# Predictions of a model fitted to DFT

| Compound | Method | Remark | Result |
|---|---|---|---|
| junction between β-(Al0.375Ga0.625)2O3 and β-Al0.25In0.25Ga1.5O3, coherently strained to (001)-oriented β-Al1.25In0.5Ga0.25O3 | an ML model of a dielectric-dependent hybrid + spin-orbit coupling | this method failed a lab check | electron barrier from β-Al0.75Ga1.25O3 into β-Al0.25In0.25Ga1.5O3 -0.6 eV |
| junction between Ba0.5Pb0.5TiO3 and BaZr0.75Ti0.25O3, coherently strained to (001)-oriented LaSc0.75In0.25O3 | an ML model of a dielectric-dependent hybrid + spin-orbit coupling | this method failed a lab check | electron barrier from Ba0.5Pb0.5TiO3 into BaZr0.75Ti0.25O3 0.8 eV |
| β-In0.25Ga1.75O3/β-Al0.75In0.5Ga0.75O3 on β-Al0.25Ga1.75O3(010) | an ML model of a dielectric-dependent hybrid + spin-orbit coupling | this method failed a lab check | electron barrier from β-In0.25Ga1.75O3 into β-Al0.75In0.5Ga0.75O3 0.2 eV |
| junction between YScO3 and BiAlO3, coherently strained to (001)-oriented SrZrO3 | an ML model of a dielectric-dependent hybrid + spin-orbit coupling | this method failed a lab check | electron barrier from YScO3 into BiAlO3 -3.0 eV |
| SrSnO3/LaScO3 on BaHf0.75Sn0.25O3(001) | an ML model of a dielectric-dependent hybrid + spin-orbit coupling | this method failed a lab check | electron barrier from SrSnO3 into LaScO3 2.6 eV |
| junction between LaAl0.75Sc0.25O3 and CaTiO3, coherently strained to (001)-oriented PbTi0.5Ge0.5O3 | an ML model of a dielectric-dependent hybrid + spin-orbit coupling | this method failed a lab check | electron barrier from LaAl0.75Sc0.25O3 into CaTiO3 -2.1 eV |
| junction between PbTiO3 and BiGaO3, coherently strained to (001)-oriented KNbO3 | an ML model of a dielectric-dependent hybrid + spin-orbit coupling | this method failed a lab check | electron barrier from PbTiO3 into BiGaO3 0.5 eV |
| junction between β-(In0.125Ga0.875)2O3 and β-Al0.5In0.5GaO3, coherently strained to (001)-oriented β-AlGaO3 | an ML model of a dielectric-dependent hybrid + spin-orbit coupling | this method failed a lab check | electron barrier from β-In0.25Ga1.75O3 into β-Al0.5In0.5GaO3 0.1 eV |
| junction between β-(Al0.375Ga0.625)2O3 and β-Al0.75In0.25GaO3, coherently strained to (001)-oriented β-Al1.5In0.5O3 | an ML model of a dielectric-dependent hybrid + spin-orbit coupling | this method failed a lab check | electron barrier from β-Al0.75Ga1.25O3 into β-Al0.75In0.25GaO3 -0.2 eV |
| BiGaO3/NaSbO3 on K0.5Ag0.5NbO3(001) | an ML model of a dielectric-dependent hybrid + spin-orbit coupling | this method failed a lab check | electron barrier from BiGaO3 into NaSbO3 -1.7 eV |
| junction between CaSn0.75Ge0.25O3 and PbTiO3, coherently strained to (001)-oriented SrTiO3 | an ML model of a dielectric-dependent hybrid + spin-orbit coupling | this method failed a lab check | electron barrier from CaSn0.75Ge0.25O3 into PbTiO3 -0.7 eV |
| KTaO3/LaAlO3 on PrScO3(001) | an ML model of a dielectric-dependent hybrid + spin-orbit coupling | this method failed a lab check | electron barrier from KTaO3 into LaAlO3 1.6 eV |
| junction between β-Al0.25In0.5Ga1.25O3 and β-(In0.125Ga0.875)2O3, coherently strained to (001)-oriented β-AlIn0.25Ga0.75O3 | an ML model of a dielectric-dependent hybrid + spin-orbit coupling | this method failed a lab check | electron barrier from β-Al0.25In0.5Ga1.25O3 into β-In0.25Ga1.75O3 0.0 eV |
| junction between AgTaO3 and K0.5Ag0.5SbO3, coherently strained to (001)-oriented SrHf0.25Ti0.75O3 | an ML model of a dielectric-dependent hybrid + spin-orbit coupling | this method failed a lab check | electron barrier from AgTaO3 into K0.5Ag0.5SbO3 -2.2 eV |
| junction between Ba0.5Pb0.5HfO3 and SrTiO3, coherently strained to (001)-oriented SrTiO3 | an ML model of a dielectric-dependent hybrid + spin-orbit coupling | this method failed a lab check | electron barrier from Ba0.5Pb0.5HfO3 into SrTiO3 -0.7 eV |
| junction between β-(In0.125Ga0.875)2O3 and β-Al0.25In0.5Ga1.25O3, coherently strained to (010)-oriented β-In0.25Ga1.75O3 | an ML model of a dielectric-dependent hybrid + spin-orbit coupling | this method failed a lab check | electron barrier from β-In0.25Ga1.75O3 into β-Al0.25In0.5Ga1.25O3 0.0 eV |